Please note that all values here are machine-learned estimates of the indicated method's results, not actual calculations or measurements. Some random noise has been added.

If ML-estimated HSE06 is used for the carbon–chromium complex ($\mathrm{C_{N}}$–$\mathrm{Cr_{i}}$) in hexagonal BN, the resulting binding energy E$_{b}$ for neutral defects (positive means attraction) is about 3.97 eV.
Applied to a complex of a bismuth dopant on an oxygen site and a carbon dopant on an oxygen site in monoclinic hafnia (P2<sub>1</sub>/c), ML-estimated HSE06 gives the pair binding energy for neutral defects (energy cost of separating the pair) as 2.44 eV.
With ML-estimated HSE06, the pair binding strength (energy by which the neutral pair lies below its separate neutral constituents) for the arsenic-on-Se substitution adjacent to the Hf_W substitutional defect in ML WSe2 is 0.99 eV.
The ML-estimated HSE06 binding energy (positive if they attract) (between neutral defects) for a copper–vacancy defect pair (Cu_Zn–V_Zn) in ZnTe (F-43m) is about 0.3 eV.
In the case of P on O's site next to Si on O's site in α-Al2O3 (R-3c), the pair binding energy for neutral pair from neutral constituents (isolated defects minus complex) from ML-estimated HSE06 is 2.58 eV.
Estimated pair binding energy for neutral defects (positive means attraction) for a defect pair of Mo at an interstitial site and Ni at an interstitial site in InP (ML-estimated HSE06): 1.12 eV.
The table lists the ML-estimated HSE06 binding energy (positive if they attract) (between neutral defects) for B on Ce's site next to interstitial Hf in ceria (CeO2) (Fm-3m) as about 5.0 eV.
Applied to the Bi–Na complex (BiO–NaHf) in m-HfO<sub>2</sub>, ML-estimated HSE06 gives the complex binding energy (neutral defects, energy cost of separating the pair) as about 6.3 eV.
Going by ML-estimated HSE06, the E_bind for neutral defects (> 0 is attractive) for a Co–Fe defect pair (Co(i)–Fe(i)) in 4H-SiC (#186) should be about 2.3 eV.
We report the ML-estimated HSE06 Eb (neutral defects, energy released on pairing) for the As-Mo pair (As_Cd–Mo_Cd) in zinc-blende cadmium(II) telluride (No. 216) as 0.65 eV.
Going by ML-estimated HSE06, the complex binding energy (neutral defects, > 0 is attractive) for a vacancy of Si next to Cd on Si's site in Si2N2O (Cmc21) should be 3.7 eV.
